Estimates from a network trained on simulations for possibly hypothetical materials.

ML-r2SCAN+rVV10 with HSE06 band edges gives a tetragonal FePd (100) contact to tetragonal ZnSnP2 (110) (remark: this method failed a lab check) an electron barrier height of 0.91 eV.

ML-r2SCAN+rVV10 with HSE06 band edges gives I41/amd MoB(001) on P4/nmm CaHCl(001) (remark: this method failed a lab check) an electron barrier height of 1.82 eV.

ML-r2SCAN+rVV10 with HSE06 band edges gives a trigonal ZrTe2 (0001) contact to monoclinic La2Si2O7 (011) (remark: this method failed a lab check) an electron barrier height of 5.54 eV.

ML-r2SCAN+rVV10 with HSE06 band edges gives a hexagonal Ti2AlN (0001) contact to cubic SnTe (110) (remark: this method failed a lab check) an electron barrier height of 0.19 eV.